# Machine-learning estimates for possibly hypothetical materials

We ran ML-DFT-r2SCAN on largely disordered AlCa deposited on a-HfSiO<sub>4</sub>, with 7 O/nm² at the interface (remark: a learned potential made the glass; this method failed a lab check) and found that its effective workfunction Φ<sub>eff</sub> is 3.58 eV.
We ran ML-r2SCAN+U on CoZrO<sub>3</sub> (space group Pnma) and found that its bulk modulus B is 192 GPa.
When GaN/In0.0625Ga0.9375N on Al0.8125Ga0.1875N(0001) is calculated with ML-HSE06+SOC (remark: this method failed a lab check), the band offset VBM(GaN) − VBM(In<sub>0.0625</sub>Ga<sub>0.9375</sub>N) is -0.11 eV.
We ran ML-DFT-r2SCAN on In<sub>2</sub>MgO<sub>4</sub> (space group Pnma) (at 300 kelvin) and found that its monoisotopic lattice thermal conductivity is 3.15 W/(m K).
We ran ML-DFT-r2SCAN on a (112)-oriented surface of CaB<sub>2</sub>C<sub>2</sub> (space group P4/mbm) and found that its electron work function is 2.91 eV.
We ran ML-DFT-r2SCAN on Mg<sub>2</sub>Cu (space group P-62m) and found that its shear modulus G is 30.0 GPa.
We ran ML-DFT-r2SCAN on Ca and Zn on each other's sites in Ca<sub>2</sub>AgZn<sub>2</sub> (space group C2/c) (charge: 0) and found that its antisite pair formation energy (nearby sites) is 1.45 eV.
When YAg<sub>2</sub>ScS<sub>4</sub> (space group P2/m) is calculated with ML-HSE06+D3, the low-frequency dielectric constant is 20.3.
When an amorphous SiO<sub>2</sub>/HfO<sub>2</sub> gate stack with 75% Sc–25% C oxide dipole layer is calculated with ML-DFT-r2SCAN (remark: a learned potential made the glass; this method failed a lab check; the HfO2 is largely crystalline), the ΔV<sub>th</sub> is -0.178 V.
We ran an ML model of the study of adsorption in HSE06+D4 (starting from r2SCAN+rVV10's structures) on a (10-11)-oriented surface of Y<sub>2</sub>Ge<sub>3</sub>Se<sub>3</sub> (space group R-3) and found that its S* adsorption energy ΔE<sub>ads</sub> (hybrid DFT, HSE06+D4) is -0.96 eV.
We ran ML-DFT-r2SCAN on amorphous Zr–Fe–Co–Hf alloy (39 at.% Zr, 38 at.% Fe, 14 at.% Co and 9 at.% Hf) (remark: a learned potential made the glass) and found that its material density is 8.04 g/cc.
When Ra<sub>2</sub>CeNbO<sub>6</sub> (space group C2/m) is calculated with ML-r2SCAN+U, the CBM effective mass is 0.83 mₑ.
When Na3HfNbSi3O12 (space group Cc) is calculated with ML-DFT-HSE06, the predicted energy band gap is 5.02 eV.
We ran ML-r2SCAN+U on GdMnSbO<sub>6</sub> (space group P312) and found that its CBM effective mass is 5.6 mₑ.
We ran ML-r2SCAN+U on a (101)-oriented surface of MnV<sub>3</sub>O<sub>8</sub> (space group C2/m) (from the bulk band edges) and found that its VBM depth below vacuum is 6.45 eV.
When KSc(SeO<sub>4</sub>)<sub>2</sub> (space group C2/m) is calculated with ML-r2SCAN, with HSE06's ε∞, the low-frequency dielectric constant is 8.1.
When the neutral point defect V<sub>Ti</sub> in Ti<sub>3</sub>Bi<sub>3</sub>C<sub>2</sub>O<sub>6</sub> (space group C2/m) (titanium-rich environment) is calculated with ML-DFT-r2SCAN, the E<sub>f</sub> is 6.36 eV.
We ran ML-r2SCAN+U on a (100)-oriented surface of LaMo<sub>2</sub>O<sub>6</sub> (space group P2<sub>1</sub>) and found that its surface formation energy is 0.92 J m⁻².
We ran ML-r2SCAN+D3 on amorphous Hf20S8Te72 (remark: a learned potential made the glass) and found that its formation energy is -0.25 eV per atom.
When MoCuP<sub>2</sub> (space group P6<sub>3</sub>/mmc) is calculated with ML-DFT-PBEsol, the shear modulus G is 84 GPa.
When the CoSb<sub>3</sub>(110) [Im-3]/BiGaO<sub>3</sub>(100) [Pcca] interface is calculated with ML-r2SCAN+rVV10 with HSE06 band edges, the band offset VBM(CoSb<sub>3</sub>) − VBM(BiGaO<sub>3</sub>) is 2.31 eV.
We ran ML-r2SCAN+rVV10 on Cu(111) on YTaO4(010) (M′-fergusonite structure) (remark: this method failed a lab check) and found that its ideal work of separation is 0.63 J m⁻².
When LiCr(TeO<sub>3</sub>)<sub>2</sub> (space group I-42d) is calculated with ML-r2SCAN+U, the m<sub>h</sub>* is 8.2 mₑ.
We ran ML-r2SCAN+rVV10 on a-Al–Te–Se–S (40 at.% Al, 19 at.% Te, 36 at.% Se and 5 at.% S) (remark: a learned potential made the glass) and found that its formation energy is -0.71 eV per atom.
When the point defect H<sub>i</sub> in NbSe<sub>2</sub>Cl<sub>2</sub> (space group P-1) is calculated with ML-r2SCAN+rVV10 with HSE06 band edges (remark: further charges may be stable), the acceptor level (0/−1) above E<sub>v</sub> is 0.86 eV.
When Rb2Ra2O3 (space group C2/m) is calculated with ML-DFT-r2SCAN, the CBM effective mass is 0.42 mₑ.
We ran ML-r2SCAN+rVV10 on CsBeBr<sub>3</sub> (space group R3m) and found that its CBM effective mass is 0.37 mₑ.
When the Mo<sub>3</sub>Si–CdS(000-1) interface is calculated with ML-DFT-r2SCAN, the γ<sub>int</sub> is 1.08 J m⁻².
When the point defect Sn<sub>F</sub> in InF<sub>3</sub> (space group R-3c) is calculated with ML-DFT-HSE06 (remark: further charges may be stable), the donor level (+1/0) above E<sub>v</sub> is 4.60 eV.
We ran ML-DFT-PBEsol on the (051) surface of CrTi2B (space group Amm2) and found that its surface formation energy is 2.77 J m⁻².
When Mo<sub>3</sub>Ni<sub>3</sub>N (space group Fd-3m) is calculated with ML-r2SCAN+rVV10, the shear modulus G is 134 GPa.
We ran ML-r2SCAN with HSE06 band edges on the W<sub>2</sub>B–AlAs(001) interface (remark: this method failed a lab check) and found that its electron injection barrier is 0.87 eV.